Sr4Pt3Ga (Pmm2) | ML-r2SCAN, quasi-harmonic to first order | average linear CTE at room temperature (r2SCAN) 14.5 ppm/°C
CaY3Ir (P2_1/m) | ML-r2SCAN, quasi-harmonic to first order | average linear CTE at room temperature (r2SCAN) 11.3 ppm/°C